- ZnIr2Ca2 in P4/mbm, no. 127: ML-r²SCAN estimated energy band gap 0.00 eV
- YGe3(010) [Cmcm] on top of CuGaO2(01-12) [R-3m]: ML-r2SCAN+rVV10 with HSE06 band edges (remark: this method failed a lab check) electron Schottky barrier 0.44 eV